Learned estimates of DFT results for possibly hypothetical materials (not calculations).

We ran ML-r²SCAN on Mg3BeTe4 (P-43m) and found that its hole-polaron binding energy Eb is 40 meV.

When Zn(H2AsO2)2 (Pmma) is calculated with ML-r2SCAN+rVV10 and r2SCAN, the hole-polaron binding energy Eb is 196 meV.

We ran ML-r2SCAN+rVV10 and r2SCAN on AlSiAsSe (P3m1) and found that its hole-polaron binding energy Eb is 12.2 meV.

We ran ML-r²SCAN on Sn2AsP3O8 (Imma) and found that its hole-polaron binding energy Eb is 219 meV.

When Mg5Si3Sn2As10 (I-42d) is calculated with ML-r²SCAN, the hole-polaron binding energy Eb is 12.1 meV.

When Ba3Rh2O6 (P1) is calculated with ML-r²SCAN, the hole-polaron binding energy Eb is 173 meV.

We ran ML-r²SCAN on ScAl2N3 (Cc) and found that its hole-polaron binding energy Eb is 201 meV.

When Zr3O3N2 (Cm) is calculated with ML-r²SCAN, the hole-polaron binding energy Eb is 222 meV.